Estimates for ideal, clean interfaces

Calculations on P63/mmc La(0001) on P-6m2 LiPd(0001) with ML-r2SCAN+rVV10 yield a W_sep of 3.32 J m⁻². With ML-r2SCAN+rVV10, we obtain for SrMg2Sb2(0001) [P-3m1]/Mg3Sb2(01-11) [P-3m1] a W_sep of 0.61 J m⁻². With ML-r2SCAN+rVV10, we obtain for Pbam Ru5Si3(010) on Fm-3m LiH(100) (remark: this method failed a lab check: work of separation) a W_sep of 1.22 J m⁻². Calculations on YRh2(110) [Fd-3m]/YH2(110) [Fm-3m] with ML-r2SCAN+rVV10 yield a W_sep of 2.82 J m⁻². With ML-r2SCAN+rVV10, we obtain for SrSnO3(001) (orthorhombic perovskite structure) with an Os(0001) overlayer (remark: this method failed a lab check: a work of adhesion's change between two substrates) a W_sep of 2.12 J m⁻². Calculations on Mo(110) [Im-3m]/PdTe2(0001) [P-3m1] with ML-r2SCAN+rVV10 yield a W_sep of 2.56 J m⁻². With ML-r2SCAN+rVV10, we obtain for ZrW2(110) [Fd-3m]/ScSe(100) [Fm-3m] a W_sep of 2.48 J m⁻². Calculations on CaSe(100) [Fm-3m]/GeTe(111) [Fm-3m] with ML-r2SCAN+rVV10 yield a W_sep of 0.4 J m⁻². Calculations on DyH2(111) [Fm-3m]/BiI3(0001) [R-3] with ML-r2SCAN+rVV10 (remark: this method failed a lab check: work of separation) yield a W_sep of 0.72 J m⁻². Calculations on Tm2O2S(0001) [P-3m1]/Al2O3(0001) [R-3c] with ML-r2SCAN+rVV10 yield a W_sep of 1.33 J m⁻². Calculations on TaNi2(110) [I4/mmm]/RbSmO2(10-14) [R-3m] with ML-r2SCAN+rVV10 (remark: this method failed a lab check: work of separation) yield a W_sep of 1.32 J m⁻². With ML-r2SCAN+rVV10, we obtain for Ag(110) [Fm-3m]/NbN(10-10) [P-6m2] a W_sep of 1.61 J m⁻². Calculations on Pnma Mg2SiO4(100) on Pnma TlF3(010) with ML-r2SCAN+rVV10 yield a W_sep of 1.27 J m⁻². Calculations on W2B(001) [I4/mcm]/TiAl3(001) [I4/mmm] with ML-r2SCAN+rVV10 yield a W_sep of 5.56 J m⁻². With ML-r2SCAN+rVV10, we obtain for Ta3N5(001) [Cmcm]/Ag2BaS2(0001) [P-3m1] a W_sep of 1.43 J m⁻². Calculations on MoP(10-10) [P-6m2]/AlF3(01-12) [R-3c] with ML-r2SCAN+rVV10 (remark: this method failed a lab check: work of separation) yield a W_sep of 0.28 J m⁻².